Estimates, from a fitted model

# ML-estimated forbidden gap [eV]
K4Mg2SiO6 | 5.1
Ca2CoS3 | 1.6
Fe0.55Co0.45N | 0.52
CsTb2CuSe4 | 1.6
Hg7.5P0.08As3.92F6 | 1.6
CoPS4 (P2/c) | 1.8
Ba2Sn0.8Hf0.2O4 | 4.0
CdTe0.02S0.98 | 2.4